Machine-learning estimates, not calculations

P-6m2 TaN(10-11) on Fm-3m ThGe(100) by ML-estimated r2SCAN+rVV10 → ideal work of separation (W_sep) 2.82 J/m²
Ba(110) coating on SnO2-terminated BaSnO3(001) by ML-estimated r2SCAN+rVV10 (remark: this method failed a lab check: a work of adhesion's change between two substrates) → separation work 2.88 J/m²
film of YGa2(0001) on ZrIr3(111) by ML-estimated r2SCAN+rVV10 → ideal work of separation (W_sep) 3.52 J/m²
film of Nb5B6(010) on BaZrO3(100) by ML-estimated r2SCAN+rVV10 (remark: this method failed a lab check: work of separation) → ideal work of separation (W_sep) 2.06 J/m²
film of ZrRu(100) on Ta4AlC3(0001) by ML-estimated r2SCAN+rVV10 → ideal work of separation (W_sep) 5.29 J/m²
F-43m BeSe(100) on Pcca BiGaO3(100) by ML-estimated r2SCAN+rVV10 → ideal work of separation (W_sep) 1.58 J/m²
film of SrY2O4(100) on InVO4(010) by ML-estimated r2SCAN+rVV10 → ideal work of separation (W_sep) 0.76 J/m²
film of Ca2Ge(100) on Li3Sb(100) by ML-estimated r2SCAN+rVV10 → ideal work of separation (W_sep) 1.48 J/m²
film of tetragonal YSi2(001) on RuB2(110) by ML-estimated r2SCAN+rVV10 → ideal work of separation (W_sep) 2.62 J/m²
Fm-3m Ir(111) on Fm-3m CaO(100) by ML-estimated r2SCAN+rVV10 (remark: this method failed a lab check: work of separation) → ideal work of separation (W_sep) 1.16 J/m²
film of Mo(100) on NaScO2(0001) by ML-estimated r2SCAN+rVV10 (remark: this method failed a lab check: work of separation) → ideal work of separation (W_sep) 0.49 J/m²
film of hexagonal YSi2(10-11) on LaZn(100) by ML-estimated r2SCAN+rVV10 → ideal work of separation (W_sep) 2.22 J/m²
CuZn(110) coating on Ti2N(110) by ML-estimated r2SCAN+rVV10 (remark: this method has passed no lab check, and failed one on pairs that react) → separation work 2.89 J/m²
film of BaCu4S3(021) on cubic CuI(100) by ML-estimated r2SCAN+rVV10 → ideal work of separation (W_sep) 0.53 J/m²
film of CoGa3(111) on YSi(010) by ML-estimated r2SCAN+rVV10 → ideal work of separation (W_sep) 2.23 J/m²
film of Cu(110) on SrNb2O6(010) by ML-estimated r2SCAN+rVV10 (remark: this method failed a lab check: work of separation) → ideal work of separation (W_sep) 1.08 J/m²